Surrogate-model predictions

Fd-3m NdMg2(100) on I4/mcm SrS2(001) | ML-predicted r2SCAN+rVV10 (remark: this method failed a lab check: work of separation) | work of separation W_sep: 2.52 J/m2
hexagonal Ti(0001) on top of cubic YB12(111) | ML-predicted r2SCAN+rVV10 | work of separation W_sep: 8.39 J/m2